A fitted model's guesses for possibly hypothetical materials (not first-principles results).

Formula; Theory; Remark; Work of separation [J/m2]
Fm-3m CaO(100) on C2/c CaAl4O7(100); ML-r²SCAN+rVV10; this method failed a lab check; 1.01
Pd(100)/Ag2O(110); ML-r²SCAN+rVV10; this method failed a lab check; 2.18
TiIr3(110)/B(01-12); ML-r²SCAN+rVV10; this method failed a lab check; 4.47
IrF3(0001)/tetragonal GeO2(100); ML-r²SCAN+rVV10; this method failed a lab check; 1.24
fcc Co(110)/NdRhO3(011); ML-r²SCAN+rVV10; this method failed a lab check; 2.89
P63mc MoN(10-10) on Pmc21 AlInN2(010) [wurtzite (10-10)]; ML-r²SCAN+rVV10; this method failed a lab check; 2.49
TaNi2(110)/Ru(0001); ML-r²SCAN+rVV10; this method failed a lab check; 5.41
CaAg(010)/CrGeTe3(0001); ML-r²SCAN+rVV10; this method failed a lab check; 1.20
YH2(111)/Ti2AlN(0001); ML-r²SCAN+rVV10; this method failed a lab check; 2.57
PdS(001)/InTaO4(010); ML-r²SCAN+rVV10; this method failed a lab check; 0.88
Fddd Sc2Se3(001) on Pm-3m BaSnO3(110); ML-r²SCAN+rVV10; this method failed a lab check; 1.39
P6/mmm YSi2(11-20) on Cm InGa3N4(010) [wurtzite (11-20)]; ML-r²SCAN+rVV10; this method failed a lab check; 1.71
CoPt(100)/MgSe2(110); ML-r²SCAN+rVV10; this method failed a lab check; 2.36
MgGeAs2(110)/BeS(110); ML-r²SCAN+rVV10; this method failed a lab check; 0.45
Fd-3m PrPt2(100) on P6222 TaGe2(0001); ML-r²SCAN+rVV10; this method failed a lab check; 3.07
YB4(100)/Cu(110); ML-r²SCAN+rVV10; this method failed a lab check; 2.94
K2PdCl4(001)/BaO(100); ML-r²SCAN+rVV10; this method failed a lab check; 0.33
KHoS2(0001)/Pd20Te7(11-20); ML-r²SCAN+rVV10; this method failed a lab check; 0.70
Mg(10-11)/ZrAl3(001), lattice match 2; ML-r²SCAN+rVV10; this method failed a lab check; 2.01
KBr(110)/In4Se3(100); ML-r²SCAN+rVV10; this method failed a lab check; 0.37
SnTe(100)/Ca3V2O8(11-2); ML-r²SCAN+rVV10; this method failed a lab check; 0.51
CaCN2(01-12)/KH(100); ML-r²SCAN+rVV10; this method failed a lab check; 0.38
Zr2Ni(110)/SrSe(100); ML-r²SCAN+rVV10; this method failed a lab check; 1.22
KNdTe2(10-11)/trigonal La2O3(0001), lattice match 2; ML-r²SCAN+rVV10; this method failed a lab check; 0.52
Au(100)/KNO3(11-20); ML-r²SCAN+rVV10; this method failed a lab check; 0.35
Pb3O4(110)/trigonal SiO2(10-10), lattice match 3; ML-r²SCAN+rVV10; this method failed a lab check; 1.67
C2/c BiVO4(010) on P21/c Ba2Bi2O5(10-1); ML-r²SCAN+rVV10; this method failed a lab check; 0.76
WN(10-10)/rhombohedral GeTe(11-20), lattice match 2; ML-r²SCAN+rVV10; this method failed a lab check; 0.48
GaS(0001)/RbGeI3(100), lattice match 3; ML-r²SCAN+rVV10; this method failed a lab check; 0.17
Sc2Si2O7(110)/KI(100); ML-r²SCAN+rVV10; this method failed a lab check; 0.37
InN(0001)A/Ba3Nb2O8(0001); ML-r²SCAN+rVV10; this method failed a lab check; 1.34
MnF2(100)/ScVO4(101); ML-r²SCAN+rVV10; this method failed a lab check; 0.87